| Compound | Space group | Theory | Result |
|---|---|---|---|
| La$_{3}$Lu$_{5}$GeO$_{14}$ | #143 | ML-r2SCANh | ε$_{∞}$ 3.94 |
| RaCu$_{2}$(AsO$_{4}$)$_{2}$ | #14 | ML-r2SCAN and HSE06 | ε$_{∞}$ 3.20 |
| TlMg16Ga7As8N32 | Cm | ML-DFT (r2SCAN) | high-frequency dielectric constant ε$_{∞}$ (r2SCAN) 4.82 |
| K$_{2}$CoH$_{14}$C$_{14}$N$_{14}$O$_{14}$ | #2 | ML-DFT (r2SCAN) | high-frequency dielectric constant ε$_{∞}$ (r2SCAN) 2.70 |